Estimates, from a fitted model

For each compound: ML-estimated elastic stiffness constant C44 [GPa]; ML-estimated volume modulus [GPa]; ML-estimated total thermal conductivity [W/(m K)]
GeHg2, 14.4, 55, 11.8
CsEu, 5.5, 5.5, 1.24
Eu2Zn5, 28.1, 47, 15.0
Na5LiNbSbO8, 48.9, 74, 1.57
lutetium hafnate (Lu2Hf2O7), 95, 180, 1.78
TbRuO4, 85, 170, 3.76
PbW4, 85, 220, 21.2
Fe0.69Pd0.31, 89, 150, 54